Predictions of a model fitted to DFT for materials that may not exist (not calculations):

When Zr on La's site in La3AgSiS7 in P63 is calculated with ML-HSE06 (remark: further charges may be stable), the (+/0) defect level above the top of the valence band is 2.1 eV. We ran ML-HSE06 on Lu vacancy in Na2LuBiTe4 in Imma (remark: further charges may be stable) and found that its (+/0) defect level above the top of the valence band is 0.3 eV. We ran ML-HSE06 on substitutional C on the As site in orthorhombic Ga3AsSe4 in Pmn2_1 (remark: further charges may be stable) and found that its (+/0) defect level above the top of the valence band is 0.1 eV. We ran ML-HSE06 on substitutional N on the O site in rhombohedral Ga2O3 in R-3c (remark: further charges may be stable) and found that its (+/0) defect level above the top of the valence band is 1.5 eV. When O vacancy in C20H14O2 in P-1 is calculated with ML-r2SCAN+rVV10 with HSE06 band edges (remark: further charges may be stable), the (+/0) defect level above the top of the valence band is 1.1 eV. When substitutional K on the Ba site in rhombohedral Ba3(AsO4)2 in R-3m is calculated with ML-HSE06 (remark: further charges may be stable), the (+/0) defect level above the top of the valence band is 0.3 eV. When Cl on O's site in SrAu2O4 in I41/a is calculated with ML-DD-RSH-CAM (remark: further charges may be stable), the (+/0) defect level above the top of the valence band is 2.9 eV. We ran ML-HSE06 on a N monovacancy in rhombohedral SrPdN2 in R-3m (remark: further charges may be stable) and found that its (+/0) defect level above the top of the valence band is 0.9 eV. When In on Li's site in LiInZrSe3 in Cmcm is calculated with ML-HSE06 (remark: further charges may be stable), the (+/0) defect level above the top of the valence band is 0.8 eV. We ran ML-r2SCAN with HSE06 band edges on substitutional Ca on the Cu site in cubic Cu6ZrWS8 in F-43m (remark: further charges may be stable) and found that its (+/0) defect level above the top of the valence band is 1.8 eV. We ran ML-r2SCAN with HSE06 band edges on substitutional Si on the Sn site in hexagonal BaSnGe3O9 in P-6c2 (remark: further charges may be stable) and found that its (+/0) defect level above the top of the valence band is 1.1 eV. We ran ML-HSE06 on a N antisite on the O site in tetragonal Li8N2O in I4_1md (remark: further charges may be stable) and found that its (+/0) defect level above the top of the valence band is 0.1 eV. When substitutional P on the Te site in tetragonal Ga2TeS2 in I4_1md is calculated with ML-HSE06 (remark: further charges may be stable), the (+/0) defect level above the top of the valence band is 0.3 eV. When substitutional Br on the Se site in monoclinic TeSe2 in P2_1 is calculated with ML-HSE06 (remark: further charges may be stable), the (+/0) defect level above the top of the valence band is 0.8 eV. When a N monovacancy in monoclinic Ba3Sr2Ge2N6 in C2/c is calculated with ML-DD-RSH-CAM (remark: further charges may be stable), the (+/0) defect level above the top of the valence band is 2.5 eV. We ran ML-r2SCAN with HSE06 band edges on a N monovacancy in orthorhombic NaBa2TcN4 in Pmmn (remark: further charges may be stable) and found that its (+/0) defect level above the top of the valence band is 2.2 eV. We ran ML-HSE06 on F on Se's site in YSeF in P4/nmm (remark: further charges may be stable) and found that its (+/0) defect level above the top of the valence band is 2.0 eV. We ran ML-r2SCAN with HSE06 band edges on substitutional vanadium on the Cu site in tetragonal LaBiCu2O2Se2 in P4mm (remark: further charges may be stable) and found that its (+/0) defect level above the top of the valence band is 0.9 eV. When a Hf antisite on the Lu site in monoclinic LuHfO4 in P2/c is calculated with ML-r2SCAN with HSE06 band edges (remark: further charges may be stable), the (+/0) defect level above the top of the valence band is 4.4 eV. We ran ML-HSE06 on a H interstitial in rhombohedral B4C in R-3m (remark: further charges may be stable) and found that its (+/0) defect level above the top of the valence band is 2.3 eV. We ran ML-r2SCAN with HSE06 band edges on substitutional Ca on the Ba site in monoclinic Ba2HfO4 in P2_1/c (remark: further charges may be stable) and found that its (+/0) defect level above the top of the valence band is 0.9 eV. When substitutional F on the Se site in trigonal AgInAs2Se6 in P-31c is calculated with ML-r2SCAN+rVV10 with HSE06 band edges (remark: further charges may be stable), the (+/0) defect level above the top of the valence band is 0.6 eV. We ran ML-DD-RSH-CAM on substitutional Co on the Ga site in monoclinic Ag2Ga2SeS3 in C2 (remark: further charges may be stable) and found that its (+/0) defect level above the top of the valence band is 0.0 eV. We ran ML-HSE06 on interstitial Se in FeScSe3 in Fmm2 (remark: further charges may be stable) and found that its (+/0) defect level above the top of the valence band is 0.3 eV. We ran ML-HSE06 on a Rb antisite on the Cd site in orthorhombic RbHoCdTe3 in Cmcm (remark: further charges may be stable; 4f levels left out) and found that its (+/0) defect level above the top of the valence band is 0.3 eV. We ran ML-HSE06 on substitutional N on the O site in trigonal In2UO6 in P321 (remark: further charges may be stable) and found that its (+/0) defect level above the top of the valence band is 1.1 eV. We ran ML-DD-RSH-CAM on interstitial H in Lu2WO6 in P212121 (remark: further charges may be stable) and found that its (+/0) defect level above the top of the valence band is 4.7 eV. We ran ML-DD-RSH-CAM on substitutional N on the P site in monoclinic ZnP2 in P2_1/c (remark: further charges may be stable) and found that its (+/0) defect level above the top of the valence band is 0.0 eV. When a S antisite on the Mg site in orthorhombic MgHgS2 in Pna2_1 is calculated with ML-DD-RSH-CAM (remark: further charges may be stable), the (+/0) defect level above the top of the valence band is 1.4 eV. When interstitial Na in KBaNa2V2BO9 in P21/c is calculated with ML-r2SCAN with HSE06 band edges (remark: further charges may be stable), the (+/0) defect level above the top of the valence band is 4.1 eV. We ran ML-HSE06 on interstitial S in Mg3Zn16HgS20 in R3m (remark: further charges may be stable) and found that its (+/0) defect level above the top of the valence band is 0.4 eV. We ran ML-r2SCAN+rVV10 with HSE06 band edges on W vacancy in WSeS in P-6m2 (remark: further charges may be stable) and found that its (+/0) defect level above the top of the valence band is 0.3 eV.